InSe(0001) [P-6m2] deposited on rhombohedral Sr2NBr(10-11) was studied in ML-r2SCAN+rVV10 with HSE06 band edges, where its valence offset (film less substrate) equals -0.67 eV.
Within ML-r2SCAN+rVV10, the Zn4P2O (101) surface (space group #139) (from the bulk band edges) is found to have an ionization potential of 4.52 eV.
A Si atom occupying an Al lattice site (SiAl) in Rb3AlAs2 (space group #2) was studied in ML-DD-RSH-CAM (remark: further charges may be stable), where its transition level above valence band (+1/0) equals 1.26 eV.
the CuTiTaO5 (001) surface (space group #62) (from the bulk band edges) was studied in ML-HSE06 hybrid DFT, where its ionization potential equals 6.59 eV.
CsRbSi2Te4 (space group Imm2) (at 300 K) was studied in ML-r2SCAN meta-GGA, where its isotopically pure lattice thermal conductivity equals 0.260 W/(m K).
the interface between ZrNi2Ga and F-terminated diamond(111) was studied in ML-r2SCAN with HSE06 band edges (remark: this method failed a lab check), where its electron barrier equals 0.45 eV.
Within ML-r2SCAN+U+rVV10, the Rb2V(PO3)2·4H2O (201) surface (space group #14) (from the bulk band edges) is found to have an ionization potential of 4.47 eV.
calcium metavanadate (space group #15) was studied in ML-r2SCAN meta-GGA, where its electronic permittivity equals 3.20.
Within ML-HSE06 hybrid DFT, BaPbLa2Ga2O8 (space group #4) is found to have an electronic permittivity of 4.01.
Within ML-r2SCAN meta-GGA, NaAl5Mn2O12 (space group #55) is found to have a mean lattice thermal conductivity with one isotope of each element at 300 K by the Boltzmann equation in r2SCAN of 12.0 W/(m K).
Within ML-HSE06 + spin-orbit coupling, the interface of Al0.75Ga0.25As0.375Sb0.625 with GaAsSb (Sb content 25%) (substrate: GaAs(001)) (remark: this method failed a lab check) is found to have a hole barrier from the first layer into the second of 0.09 eV.
amorphous Mg0.7Al0.3O1.15 on monolayer MoTe2 was studied in ML-r2SCAN with hybrid band edges (remark: a learned potential made the glass; this method failed a lab check), where its electron barrier equals 2.37 eV.
Within an ML model of a dielectric-dependent hybrid + spin-orbit coupling, the interface of LaGaO3 with PbTiO3 (substrate: YLuO3(001)) (remark: this method failed a lab check) is found to have a hole barrier from the first layer into the second of -1.08 eV.
Within ML-r2SCAN+rVV10, Fm-3m HfN(100) on Pbcn V2C(010) (remark: this method failed a lab check) is found to have a work of separation of 3.94 J/m².
Within ML-r2SCAN meta-GGA, SrPdInAl2 (space group #129) is found to have a plasma frequency of 5.03 eV.
the PtAl (100) surface (space group #12) was studied in an ML model of the study of adsorption in HSE06 (starting from r2SCAN's structures), where its adsorption energy of S by HSE06 equals -0.75 eV.
NaTi3Nb4Bi2P2 (space group #139) was studied in ML-r2SCAN meta-GGA, where its shear modulus equals 39.5 GPa.
Within ML-r2SCAN+rVV10, La2GaAlO6 (space group #148) (absolute temperature 300 K) is found to have an isotopically pure lattice thermal conductivity of 4.9 W/(m K).
BiVSiO6 (space group #14) was studied in ML-r2SCAN+rVV10, where its electron effective mass equals 4.9 m_e.
the 1L BiOBr/Cu3Au(111) interface was studied in ML-r2SCAN+rVV10 with HSE06 band edges (remark: this method failed a lab check), where its electron barrier equals -0.33 eV.
Within ML-r2SCAN meta-GGA, the Mg7Pt6 (10-11) surface (space group #166) is found to have a surface energy of 1.26 J/m2.
the CAS2 (001) surface (space group #4) was studied in ML-r2SCAN meta-GGA, where its ionization potential equals 6.93 eV.
Within ML-r2SCAN meta-GGA, Ca3TaInSiO9 (space group C2/m) is found to have a static dielectric constant of 25.6.
The (10-1) surface of Y3CuSi3 (space group C2/m) was studied in ML-r2SCAN meta-GGA, where its surface energy equals 1.29 J/m2.